Estimates, from a fitted model

# ML-estimated volume per atom V₀ [Å^3]; ML-estimated thermal conductivity λ [W/(m K)]; ML-estimated Young's modulus [GPa]
Ga12Sn17 is 24.8 20.9 68
Ce3Al2Cl2 is 26.4 1.67 73
Ni0.5Cu0.5Co2Se4 (Fd-3m) is 17.23 2.67 94
ordered S3.5Te0.5V is 21.6 1.76 35.8
VLiP2Se6 is 23.0 1.82 33.3
Ca4MgTb4H6C2O18 is 11.30 1.35 99
Zr6Ag3PbI15 is 33.5 0.500 29.8
Cs2TiCu2S4 is 24.5 1.12 52
TlHS is 21.5 0.92 16.3
SbP2 is 22.3 6.9 68
triclinic Ba2Ca8AgH16N8Cl2 (P-1, no. 2) is 13.58 1.65 64
Co2SnCl6O is 22.4 1.27 31.0
ReBr5 is 30.2 1.25 17.3
EuCdO2 is 15.07 3.28 126
Zn11Rh2 is 14.44 29.9 139
NiClI10 (P21/c) is 40.8 0.65 14.6
orthorhombic AlH5Br3NO5 (Pbca, no. 61) is 14.87 1.26 20.3
Rb8CeO6 is 23.3 1.18 41.8
triclinic Cu3Co4H12Mo2O10N2 (P-1, no. 2) is 9.33 1.90 78
KBi4Te6 is 34.7 0.80 41.3
PtS3Fe3O2 is 15.74 5.8 92